Properties predicted by machine learning for possibly hypothetical materials

Calculations on Ta5B6 on Cd2SeTe(110) with ML-r2SCAN with HSE06 band edges (remark: this method failed a lab check) yield an n-type Schottky barrier of -0.28 eV. Calculations on the VRh₃–GaN(0001) interface with ML-r2SCAN with HSE06 band edges (remark: this method failed a lab check) yield an n-type Schottky barrier of 1.55 eV. Calculations on Er2Pt on Ga2AsP(110) with ML-r2SCAN with HSE06 band edges (remark: this method failed a lab check; 4f levels left out) yield an n-type Schottky barrier of 0.90 eV. Calculations on the Ti₃Sb–diamond(110) interface with ML-r2SCAN with HSE06 band edges (remark: this method failed a lab check) yield an n-type Schottky barrier of 4.34 eV. Calculations on IrGa on CdTe(001) with ML-r2SCAN with HSE06 band edges (remark: this method failed a lab check) yield an n-type Schottky barrier of 0.39 eV. Calculations on LaTe on CdS(10-10) with ML-r2SCAN with HSE06 band edges (remark: this method failed a lab check) yield an n-type Schottky barrier of -0.13 eV. Calculations on the MgGa₂–Si(111) interface with ML-r2SCAN with HSE06 band edges (remark: this method failed a lab check) yield an n-type Schottky barrier of 0.53 eV. Calculations on the RhSi–GaSb(110) interface with ML-r2SCAN with HSE06 band edges (remark: this method failed a lab check) yield an n-type Schottky barrier of 0.34 eV. Calculations on Ta5Si3 on ZnO(000-1) with ML-r2SCAN with HSE06 band edges (remark: this method failed a lab check) yield an n-type Schottky barrier of 0.02 eV. With ML-r2SCAN with HSE06 band edges, we obtain for the IrGa–AlGaN₂(101̄0) interface (remark: this method failed a lab check) an n-type Schottky barrier of 1.89 eV. With ML-r2SCAN with HSE06 band edges, we obtain for the Zr₂Ni–diamond(100) interface (remark: this method failed a lab check) an n-type Schottky barrier of 4.04 eV. With ML-r2SCAN with HSE06 band edges, we obtain for the Nb₆C₅–Ge(111) interface (remark: this method failed a lab check) an n-type Schottky barrier of 0.53 eV. With ML-r2SCAN with HSE06 band edges, we obtain for the VP–ZnO(0001) interface (remark: this method failed a lab check) an n-type Schottky barrier of -0.28 eV. Calculations on the Mo₃Os–GaAs(110) interface with ML-r2SCAN with HSE06 band edges (remark: this method failed a lab check) yield an n-type Schottky barrier of 0.51 eV. Calculations on the W₂B–Si(110) interface with ML-r2SCAN with HSE06 band edges (remark: this method failed a lab check) yield an n-type Schottky barrier of 0.47 eV. Calculations on the ErZn₁₂–c-BN(001) interface with ML-r2SCAN with HSE06 band edges (remark: this method failed a lab check; 4f levels left out) yield an n-type Schottky barrier of 3.20 eV.